Approximate values from a learned model for possibly hypothetical materials (not simulated directly):

(001) Ti2NiAl surface in No. 123
functional: ML-r2SCAN
tensile surface stress averaged over directions: 1.58 N/m

(132) Mo3O5 surface in No. 15
functional: ML-r2SCAN
tensile surface stress averaged over directions: 0.01 N/m

(001) yttrium oxyfluoride surface in No. 14
functional: ML-r2SCAN
tensile surface stress averaged over directions: 0.80 N/m

(001) AgCu2PS4 surface in No. 121
functional: ML-r2SCAN
tensile surface stress averaged over directions: -0.06 N/m